Estimated by a model fitted to DFT

At the estimated HSE06 level, the interstitial Cu atom in the +2 charge state in 4H-SiC shows a rate-limiting migration barrier of 1.8 eV.